ML-r2SCAN gives ZnSc2O4 [Ama2] (at a temperature of 300 K) a percentage contribution of four-phonon processes to the scattering of heat-carrying phonons of 8.

ML-r2SCAN gives K2Nb3SbO11 [C2] (at 300 K) a percentage contribution of four-phonon processes to the scattering of heat-carrying phonons of 16.

ML-r2SCAN predicts that MgSi(AlO3)2 [R-3] (at 300 K) has a percentage contribution of four-phonon processes to the scattering of heat-carrying phonons of 2.6.

ML-r2SCAN+U predicts that TiCoSr4O8 [Cmmm] (at a temperature of 300 K) has a percentage contribution of four-phonon processes to the scattering of heat-carrying phonons of 10.

ML-r2SCAN+rVV10 gives AlSe2 [P-1] (at a temperature of 300 K) a percentage contribution of four-phonon processes to the scattering of heat-carrying phonons of 13.

ML-r2SCAN predicts that KRb2Au3F12 [P3m1] (at 300 K) has a percentage contribution of four-phonon processes to the scattering of heat-carrying phonons of 24.

ML-r2SCAN gives NaHoS2O8 [P21/m] (at a temperature of 300 K) a percentage contribution of four-phonon processes to the scattering of heat-carrying phonons of 19.

ML-r2SCAN gives LiUO5B [P21/c] (at a temperature of 300 K) a percentage contribution of four-phonon processes to the scattering of heat-carrying phonons of 13.

ML-r2SCAN predicts that ZnCaBa2As2F2 [Immm] (at a temperature of 300 K) has a percentage contribution of four-phonon processes to the scattering of heat-carrying phonons of 9.

ML-r2SCAN+U gives MnSrBaO4 [I4mm] (at a temperature of 300 K) a percentage contribution of four-phonon processes to the scattering of heat-carrying phonons of 6.

ML-r2SCAN+U predicts that OsSn2Ni2ZnO9 [Pmmn] (at a temperature of 300 K) has a percentage contribution of four-phonon processes to the scattering of heat-carrying phonons of 7.

ML-r2SCAN+U gives IrNiF6 [R-3] (at a temperature of 300 K) a percentage contribution of four-phonon processes to the scattering of heat-carrying phonons of 8.

ML-r2SCAN gives Ti2CaBaGe2O10 [P21] (at a temperature of 300 K) a percentage contribution of four-phonon processes to the scattering of heat-carrying phonons of 8.

ML-r2SCAN gives Si22BAsO48 [C2] (at a temperature of 300 K) a percentage contribution of four-phonon processes to the scattering of heat-carrying phonons of 31.

ML-r2SCAN gives Ru2CaO6 [P321] (at a temperature of 300 K) a percentage contribution of four-phonon processes to the scattering of heat-carrying phonons of 3.0.

ML-r2SCAN gives Be2SiTe4 [R-3] (at a temperature of 300 K) a percentage contribution of four-phonon processes to the scattering of heat-carrying phonons of 7.

ML-r2SCAN+rVV10 gives Ac2Se3 [P21/m] (at a temperature of 300 K) a percentage contribution of four-phonon processes to the scattering of heat-carrying phonons of 6.

ML-r2SCAN predicts that Sr7ZrB6O18 [R-3] (at a temperature of 300 K) has a percentage contribution of four-phonon processes to the scattering of heat-carrying phonons of 20.

ML-r2SCAN+rVV10 predicts that ZrMgTe3 [P21/m] (at a temperature of 300 K) has a percentage contribution of four-phonon processes to the scattering of heat-carrying phonons of 6.

ML-r2SCAN+U gives TeCoF6 [R-3] (at 300 K) a percentage contribution of four-phonon processes to the scattering of heat-carrying phonons of 17.

ML-r2SCAN+rVV10 predicts that MgGa2Se4 (magnesium gallium selenide) [I-42m] (at a temperature of 300 K) has a percentage contribution of four-phonon processes to the scattering of heat-carrying phonons of 8.

ML-r2SCAN+U predicts that Mo3MgO10 [P-1] (at a temperature of 300 K) has a percentage contribution of four-phonon processes to the scattering of heat-carrying phonons of 17.

ML-r2SCAN+rVV10 gives CsNbSi2S2Cl2O4 [P212121] (at 300 K) a percentage contribution of four-phonon processes to the scattering of heat-carrying phonons of 23.

ML-r2SCAN gives BaSeO4 (barium selenate) [Cmcm] (at a temperature of 300 K) a percentage contribution of four-phonon processes to the scattering of heat-carrying phonons of 27.